Estimates from a network trained on simulations for materials that may not exist (not simulated directly):

According to ML-DFT-HSE06, Hg2ReO5(OH) [Cm, monoclinic] has a predicted energy gap of 3.60 eV.
At the ML-DFT-HSE06 level, LiFeSb2O7 [Pnna, orthorhombic] shows a predicted energy gap of 3.52 eV.
At the ML-DFT-HSE06 level, ZrPdAs2 [P4/nmm] shows a predicted energy gap of 0.00 eV.
At the ML-DFT-HSE06 level, Fr4SrCdPo4 [C2/c, monoclinic] shows a predicted energy gap of 1.70 eV.
According to ML-DFT-HSE06, MgCd2BeSb4 [Pc, monoclinic] has a predicted energy gap of 0.63 eV.
At the ML-G0W0 with spin-orbit coupling level, CuBe3BS5 [C222_1, orthorhombic] shows a predicted energy gap of 3.55 eV.
According to ML-DFT-HSE06, Ba13Cu3O16 [Pm-3m] has a predicted energy gap of 2.27 eV.
At the ML-DFT-HSE06 level, LiInO(SO4) [C2/c, monoclinic] shows a predicted energy gap of 5.15 eV.
According to ML-DFT-HSE06, Mg4CdO5 [I4/mmm] has a predicted energy gap of 3.46 eV.
According to ML-DFT-HSE06, BeMoN2 [P6_3mc, hexagonal] has a predicted energy gap of 1.61 eV.
According to ML-DFT-HSE06, NaTaS4 [Cc, monoclinic] has a predicted energy gap of 2.01 eV.
According to ML-DFT-HSE06, Ac3BiS3 [Cc, monoclinic] has a predicted energy gap of 1.25 eV.
At the ML-GW (G0W0@r²SCAN) level, Li2VO3(OH) [P2_1, monoclinic] shows a predicted energy gap of 7.18 eV.
At the ML-DFT-HSE06 level, Zn2Ti3O8 [P6_3mc, hexagonal] shows a predicted energy gap of 4.09 eV.
According to ML-DFT-HSE06, Fe4B6O13 [Cc, monoclinic] has a predicted energy gap of 3.47 eV.
According to ML-DFT-HSE06, silver bismuth tungstate [C2/m, monoclinic] has a predicted energy gap of 3.88 eV.
At the ML-DFT-HSE06 level, Mg2CoMnO4 [I-42m, tetragonal] shows a predicted energy gap of 2.87 eV.
According to ML-DFT-HSE06, K3(VF6)F6 [P-1, triclinic] has a predicted energy gap of 2.90 eV.
At the ML-HSE06+D3 level, digallium pentatelluride [I4/m, tetragonal] shows a predicted energy gap of 1.51 eV.
According to ML-DFT-HSE06, Hf6H18I4N2Pb [P21] has a predicted energy gap of 1.83 eV.
According to ML-DFT-HSE06, LaCu2InO5 [P2_1/m, monoclinic] has a predicted energy gap of 2.96 eV.
At the ML-DFT-HSE06 level, Mg7PtV16O48 [P-1] shows a predicted energy gap of 2.03 eV.
According to ML-GW (G0W0@HSE06), Cs14LiH7Pd7Pb8 [P312, trigonal] has a predicted energy gap of 1.31 eV.
At the ML model of an optimally tuned hybrid with spin-orbit coupling level, SrAl(BO3)F2 [P-62c, hexagonal] shows a predicted energy gap of 10.38 eV.
According to ML-DFT-HSE06, CuInSn2SiN4 [P2_1/c, monoclinic] has a predicted energy gap of 1.59 eV.
According to ML-DFT-HSE06, AcAlGe3N6 [P2_12_12_1, orthorhombic] has a predicted energy gap of 3.90 eV.
According to ML-DFT-HSE06, NH4Al(InH4)4 [Fddd, orthorhombic] has a predicted energy gap of 3.30 eV.
At the ML-HSEsol level, Al32BiSb15As16 [I-4] shows a predicted energy gap of 1.47 eV.
According to ML-DFT-HSE06, In2UBr6 [P2_1/c, monoclinic] has a predicted energy gap of 2.74 eV.
According to ML-DFT-HSE06, Ra12La5Si3As3Br13 [I4/mmm, tetragonal] has a predicted energy gap of 0.00 eV.
At the ML-DFT-HSE06 level, Y3Zn2Al [P-3m1] shows a predicted energy gap of 0.00 eV.
According to ML-DFT-HSE06, ZrNiC [P-62m, hexagonal] has a predicted energy gap of 0.00 eV.